# Machine-learning estimates for possibly hypothetical materials (not simulated directly)

- orthorhombic Zn6CaSO6 (Pmn2_1): ML-DFT-r2SCAN total IR intensity 7072 km/mol